amorphous Lu48Ta33Nb19 oxide by ML-r2SCAN+rVV10 (remark: a learned potential made the glass) => formation energy -3.36 eV/atom
TiHf2SiO8 (P-4m2), O vacancy diffusion, ion charge: -2, path: the easiest by ML-HSE06 on a learned potential's paths => migration barrier 0.66 eV
FeCo (110) [Pm-3m]/La2O2Se (0001) [P-3m1] interface by ML-r2SCAN+rVV10 (remark: this method failed a lab check) => work of separation 1.45 J/m²
Sc3Ni6Pt5 (Immm), neutral Ni vacancy, Ni-rich by ML-r²SCAN => formation energy 0.90 eV
Hf-ended orthorhombic perovskite-type SrHfO3 (010) covered by Pd (111) by ML-r2SCAN+rVV10 with HSE06 band edges => electron barrier 3.21 eV
amorphous Sr32Se38Te30 by ML-r2SCAN+rVV10 (remark: a learned potential made the glass) => Young's modulus 28.0 GPa
Sn4Ca9SrBa2Ge2 (P2/m) by ML-r²SCAN => hole mass 0.82 m_e
BaSnO3/PbTiO3 interface on YSc0.25In0.75O3(001) by an ML model of a dielectric-dependent hybrid + SOC (remark: this method failed a lab check) => electron barrier from the first layer into the second 0.51 eV
HgMg (R-3m) by ML-r2SCAN+rVV10 => predicted band gap 0.00 eV
C26H24Br2MgN4O8 (P-1) by ML-HSE06 => predicted band gap 3.51 eV
GaCdON (Pca2_1), (0 0 1)-oriented surface, from the bulk band edges by ML-r²SCAN => ionization energy 5.29 eV
Ca2NVO6 (P2_1), temperature: 300 by ML-r²SCAN => mean lattice thermal conductivity with one isotope of each element at 300 K by the Boltzmann equation in r2SCAN 1.91 W/(m K)
Cd2Ba3Sb2Se2 (Pnnm), (1 1 0)-oriented surface by ML-r2SCAN+rVV10 => ionization energy 3.56 eV
HfV2 (P6/mmm), neutral Hf vacancy, Hf-rich by ML-r²SCAN => formation energy 3.74 eV
Ba3Sr3Se4As2 (P-62m) by ML-r2SCAN+rVV10 => shear modulus 22.0 GPa
W4NbZr5 (P4/mmm) by ML-r²SCAN => shear modulus 35.5 GPa
Ti7Ni3 (Im-3m) by ML-r²SCAN => plasma frequency 2.02 eV
Y2Tb2C3 (C2/m) by ML-r²SCAN => bulk modulus 85 GPa
FeTaSi (Pnma), (2 1 0)-oriented surface by ML-r²SCAN => surface energy 2.38 J/m2
CrSi3 (P-1) by ML-r²SCAN => bulk modulus 153 GPa
AlF3 (11-20) [R-3c]/Zr3AlN (021) [Cmcm] interface, lattice match 4 by ML-r2SCAN+rVV10 (remark: this method failed a lab check) => work of separation 1.52 J/m²
VN (100) [Fm-3m] contact on CrSBr (001) [Pmmn] by ML-r2SCAN+rVV10 with HSE06 band edges (remark: this method failed a lab check) => electron barrier 0.18 eV
Cs5HfRuWO10 (C2/m) by ML-HSE06 => predicted band gap 2.44 eV
La12Co5Zn (Immm) by ML-r²SCAN => plasma frequency 1.89 eV